Task: estimate the ML-r²SCAN+rVV10 result for HfO2-Al2O3-Ta2O5 glass (molar ratio 72.6:21:6.4) (remark: a learned potential made the glass).
Answer: formation energy -3.50 eV/atom

Q: What does ML-r²SCAN+rVV10 give for amorphous Zn69W19Ga7Ge5 oxide (remark: a learned potential made the glass)?
A: The formation energy is -1.82 eV/atom.

Q: What does ML-r²SCAN give for Fe75Ti16Zr9 glass (remark: a learned potential made the glass)?
A: The formation energy is 0.04 eV/atom.

Task: estimate the ML-r²SCAN+rVV10 result for SnO2-Bi2O3-Ga2O3 glass (molar ratio 68.4:22.4:9.2) (remark: a learned potential made the glass).
Answer: formation energy -1.69 eV/atom

Q: What does ML-r²SCAN give for Ga67Sr22B11 glass (remark: a learned potential made the glass)?
A: The formation energy is -0.16 eV/atom.

Q: What does ML-r²SCAN+rVV10 give for SiO2-Y2O3-TiO2-Al2O3 glass (molar ratio 65.9:14.7:16.5:2.9) (remark: a learned potential made the glass)?
A: The formation energy is -3.25 eV/atom.

Task: estimate the ML-r²SCAN+rVV10 result for Sc2O3-Y2O3-HfO2 glass (molar ratio 40:26.7:33.3) (remark: a learned potential made the glass).
Answer: formation energy -3.77 eV/atom

Q: What does ML-r²SCAN+rVV10 give for Se65Zn18Sb17 glass (remark: a learned potential made the glass)?
A: The formation energy is -0.28 eV/atom.